Machine-learning estimates, not calculations

Q: What does ML-predicted HSE06 give for a defect pair of an In-on-Al substitution and a vacancy on the N sublattice in AlN?
A: The binding energy (positive if they attract) (In_Al(0) + v_N(+1) → In_Al–v_N(+1)) is 0.83 eV.

Q: What does ML-estimated HSE06 give for Zn on C's site next to interstitial K in 4H-SiC [P63mc]?
A: The binding energy (positive if they attract) (Fermi level at the valence band's top) is 0.05 eV.

Q: What does estimated HSE06 give for a defect pair of substitutional Zn and a monovacancy in Ge?
A: The binding energy (positive if they attract) (Zn_Ge(-2) + v_Ge(-1) → Zn_Ge–v_Ge(-3)) is 0.52 eV.

Q: What does ML-predicted HSE06 give for interstitial Cu next to interstitial Li in α-quartz SiO2 [P3221]?
A: The binding energy (positive if they attract) (Cu_i(+1) + Li_i(+1) → Cu_i–Li_i(+2)) is -0.99 eV.

Q: What does ML-HSE06 give for Ni on Mo's site next to interstitial Be in 2H-MoS2 [P63/mmc]?
A: The binding energy (positive if they attract) (Ni_Mo(-2) + Be_i(+1) → Ni_Mo–Be_i(-1)) is 2.26 eV.

Task: estimate the ML-predicted HSE06 result for a defect pair of a Sn-on-Zn substitution and a Zn-on-O antisite defect in ZnO.
Answer: binding energy (positive if they attract) (Fermi level at the valence band's top) -2.5 eV

Q: What does ML-estimated HSE06 give for a defect pair of a Li-on-Hf substitution and a Ti-on-Zr substitution in ordered Hf0.5Zr0.5O2 [Pc, No. 7] (an ordered alloy)?
A: The binding energy (positive if they attract) (Fermi level at the host's own trapped hole's level) is 0.26 eV.

Q: What does ML-estimated HSE06 give for a defect pair of a Cd-on-Ga substitution and a Si-on-Ga substitution in beta-Ga2O3 [C2/m, No. 12]?
A: The binding energy (positive if they attract) (between neutral defects) is 3.84 eV.

Q: What does estimated HSE06 give for a defect pair of substitutional As and a Cr interstitial in C [Fd-3m, No. 227]?
A: The binding energy (positive if they attract) (As_C(+1) + Cr_i(+1) → As_C–Cr_i(+2)) is -0.63 eV.

Q: What does estimated HSE06 give for a defect pair of an Ag-on-Zr substitution and a Ba-on-Zr substitution in monoclinic ZrO2 [P21/c, No. 14]?
A: The binding energy (positive if they attract) (Ag_Zr(-1) + Ba_Zr(-2) → Ag_Zr–Ba_Zr(-3)) is 0.94 eV.

Task: estimate the ML-predicted HSE06 result for a defect pair of a K-on-Ga substitution and a vacancy on the In sublattice in CuAu-type In0.5Ga0.5As (an ordered alloy).
Answer: binding energy (positive if they attract) (Fermi level at the valence band's top) 1.64 eV

Task: estimate the surrogate HSE06 result for B on Hf's site next to Mg on Hf's site in HfO2 [Pca21].
Answer: binding energy (positive if they attract) (between neutral defects) 1.63 eV

Task: estimate the ML-estimated HSE06 result for a defect pair of an As-on-Ga substitution and an In-on-Ga substitution in GaN.
Answer: binding energy (positive if they attract) (between neutral defects) 0.12 eV

Q: What does surrogate HSE06 give for a defect pair of a Ge-on-Ga substitution and a vacancy on the O sublattice in InGaZnO4 [P2/m, No. 10] (an ordered alloy)?
A: The binding energy (positive if they attract) (Ge_Ga(+1) + v_O(+2) → Ge_Ga–v_O(+3)) is -0.87 eV.

Task: estimate the ML-HSE06 result for a defect pair of a La-on-B substitution and a Co interstitial in BN [F-43m, No. 216].
Answer: binding energy (positive if they attract) (La_B(0) + Co_i(-1) → La_B–Co_i(-1)) 1.14 eV

Q: What does ML-HSE06 give for a defect pair of a Na-on-Ca substitution and a Si-on-Ca substitution in α-CaF2?
A: The binding energy (positive if they attract) (Fermi level at the conduction band's bottom) is -0.45 eV.

Q: What does ML-estimated HSE06 give for a defect pair of an Al-on-W substitution and a Nb-on-W substitution in tungstenite (WS2) [P63/mmc, No. 194]?
A: The binding energy (positive if they attract) (Al_W(-1) + Nb_W(-1) + h⁺ → Al_W–Nb_W(-1)) is -0.25 eV.

Task: estimate the ML-predicted HSE06 result for a defect pair of substitutional Sc and a C interstitial in Si.
Answer: binding energy (positive if they attract) (between neutral defects) 1.52 eV

Task: estimate the surrogate HSE06 result for a defect pair of an As-on-Ga substitution and a C-on-P substitution in GaP.
Answer: binding energy (positive if they attract) (As_Ga(+2) + C_P(-1) → As_Ga–C_P(+1)) 1.05 eV

Task: estimate the estimated HSE06 result for a defect pair of a C-on-O substitution and a Se-on-O substitution in tetragonal SrTiO3 [I4/mcm, No. 140].
Answer: binding energy (positive if they attract) (C_O(+4) + Se_O(0) → C_O–Se_O(+4)) 0.41 eV

Task: estimate the ML-predicted HSE06 result for a defect pair of a La-on-Zr substitution and a Ta-on-Si substitution in zircon-type ZrSiO4.
Answer: binding energy (positive if they attract) (La_Zr(-1) + Ta_Si(-1) → La_Zr–Ta_Si(-2)) 0.14 eV

Task: estimate the ML-predicted HSE06 result for a defect pair of a S-on-N substitution and a H interstitial in β-Si3N4.
Answer: binding energy (positive if they attract) (between neutral defects) 3.42 eV

Q: What does ML-HSE06 give for Li on Sn's site next to interstitial H in rutile SnO2 [P42/mnm]?
A: The binding energy (positive if they attract) (Li_Sn(-3) + H_i(+1) → Li_Sn–H_i(-2)) is 2.23 eV.

Task: estimate the ML-estimated HSE06 result for a defect pair of a Si-on-B substitution and a Zr-on-B substitution in cubic BAs [F-43m, No. 216].
Answer: binding energy (positive if they attract) (Si_B(+1) + Zr_B(+1) + e⁻ → Si_B–Zr_B(+1)) -0.24 eV

Q: What does ML-predicted HSE06 give for a defect pair of a Ge-on-Y substitution and a Cl interstitial in cubic Y2O3?
A: The binding energy (positive if they attract) (Ge_Y(-1) + Cl_i(-1) → Ge_Y–Cl_i(-2)) is 0.41 eV.

Q: What does ML-HSE06 give for a defect pair of a Na-on-Ge substitution and a vacancy on the Ge sublattice in rutile GeO2?
A: The binding energy (positive if they attract) (Na_Ge(-3) + v_Ge(-2) → Na_Ge–v_Ge(-5)) is -0.52 eV.

Q: What does ML-estimated HSE06 give for a defect pair of a Li-on-In substitution and a F interstitial in bixbyite In2O3 [Ia-3, No. 206]?
A: The binding energy (positive if they attract) (Li_In(0) + F_i(0) → Li_In–F_i(0)) is 1.2 eV.

Task: estimate the ML-HSE06 result for a defect pair of a Si-on-Zn substitution and a H interstitial in ZnSe.
Answer: binding energy (positive if they attract) (Si_Zn(+2) + H_i(+1) → Si_Zn–H_i(+3)) -0.62 eV

Q: What does ML-predicted HSE06 give for a defect pair of a S-on-O substitution and a Te-on-O substitution in bixbyite Sc2O3?
A: The binding energy (positive if they attract) (S_O(+4) + Te_O(+4) → S_O–Te_O(+8)) is -1.85 eV.

Task: estimate the ML-HSE06 result for a defect pair of an As-on-O substitution and a Cl interstitial in alpha-Al2O3 [R-3c, No. 167].
Answer: binding energy (positive if they attract) (Fermi level at the valence band's top) -1.08 eV

Task: estimate the ML-estimated HSE06 result for a defect pair of an In-on-Hf substitution and a vacancy on the Hf sublattice in hafnon (HfSiO4).
Answer: binding energy (positive if they attract) (between neutral defects) 0.89 eV

Q: What does ML-estimated HSE06 give for a defect pair of a Ga-on-W substitution and a Ti-on-W substitution in 2H-WSe2?
A: The binding energy (positive if they attract) (Ga_W(-2) + Ti_W(-1) → Ga_W–Ti_W(-3)) is -0.57 eV.